Estimates, from a fitted model

compound | ML-estimated lattice thermal conductivity [W/(m K)]
Sb₂TeAu | 0.87
Rb₃InP₂ | 0.83
PbS₀.₅Sb₀.₅ | 1.07
RbInTe₂ | 0.81
Ge₁.₀₁Te₀.₉₇O₀.₀₃ | 1.76
EuZn₂Bi₂ | 1.92
Ca0.882Eu0.098Ni4Sb12.08 | 1.75
NbCuSn | 3.60